Values estimated by a neural network for materials that may not exist (not calculations)

| Formula | Symmetry | Case | Theory | Remark | Result |
|---|---|---|---|---|---|
| orthorhombic Cl3 P1 | P2$_{1}$2$_{1}$2$_{1}$ | - | ML-HSE06+D3 | - | estimated VBM–CBM gap 4.88 eV |
| NaNbO$_{3}$/CaHf$_{x}$Ti$_{1-x}$O$_{3}$ (x = 0.5) heterostructure, pseudomorphic on PbTiO$_{3}$(001) | - | - | an ML model of a dielectric-dependent hybrid + SOC | this method failed a lab check | conduction band lineup (CaHf$_{0.5}$Ti$_{0.5}$O$_{3}$ measured from NaNbO$_{3}$) 1.30 eV |
| orthorhombic Br3 Na1 Sr1 | Cmcm | - | ML-HSEsol | - | high-frequency dielectric constant 2.98 |
| In0.4375Ga0.5625As0.1875P0.8125/In0.5625Al0.4375As0.9375P0.0625 on AlP0.25Sb0.75(001) | - | - | ML-HSE06 + SOC | this method failed a lab check | valence band lineup (In$_{0.4375}$Ga$_{0.5625}$As$_{0.1875}$P$_{0.8125}$ measured from In$_{0.5625}$Al$_{0.4375}$As$_{0.9375}$P$_{0.0625}$) 0.13 eV |
| tetragonal Ag2 Au9 Pt1 | P4/mmm | - | ML-DFT-r2SCAN | - | Drude plasma frequency 6.96 eV |
| monoclinic Ge1 O5 Sc2 | P2$_{1}$/c | - | ML-DFT-PBEsol | - | total (electronic + ionic) dielectric constant 14.3 |
| In$_{0.5}$Ga$_{0.5}$As$_{0.3125}$P$_{0.6875}$/Si$_{1-x}$Ge$_{x}$ (x = 0.71875) heterostructure, pseudomorphic on In$_{0.25}$Al$_{0.75}$As(001) | - | - | ML-HSE06 + SOC | this method failed a lab check | valence band lineup (In$_{0.5}$Ga$_{0.5}$As$_{0.3125}$P$_{0.6875}$ measured from Si$_{0.28125}$Ge$_{0.71875}$) -0.66 eV |
| KMgF$_{3}$ (100) [Pm$\bar{3}$m]/BaAgSb (10$\bar{1}$2) [P6$_{3}$/mmc] | - | - | ML-r2SCAN+rVV10 with HSE06 band edges | - | valence band lineup (KMgF$_{3}$ measured from BaAgSb) -6.82 eV |
| cubic In4 O10 Te1 W1 | Fd$\bar{3}$m | - | ML-DFT-r2SCAN | - | estimated VBM–CBM gap 0.09 eV |
| trigonal S1 Te1 Ti1 | P3m1 | - | ML-r2SCAN+D4 | - | G-modulus 19.5 GPa |
| MnHfO3 | P21/c | Mn migration by the interstitial mechanism, charge: 2, path: the easiest | ML-r2SCAN+U on a learned potential's paths | - | migration energy 1.51 eV |
| NiBi$_{2}$/SiGe (001) contact | - | - | ML-r2SCAN with HSE06 band edges | this method failed a lab check | electron Schottky barrier 0.75 eV |